Machine-learning estimates, not calculations

[estimated r2SCAN+rVV10] P6/mmm HfB2(10-11) on Fm-3m SrTe(100) (remark: this method failed a lab check: work of separation): work of separation W_sep = 0.95 J/m²
[estimated r2SCAN+rVV10] Rh(111) on an olivine-type BeAl2O4(101) substrate (remark: this method failed a lab check: a work of adhesion's change between two substrates): work of separation W_sep = 1.44 J/m²
[estimated r2SCAN+rVV10] HoHg(110) deposited on Ge2ON2(010) (remark: this method failed a lab check: work of separation): work of separation W_sep = 3.2 J/m²
[estimated r2SCAN+rVV10] Sn(100) deposited on CuInTe2(110) (remark: this method failed a lab check: work of separation): work of separation W_sep = 0.5 J/m²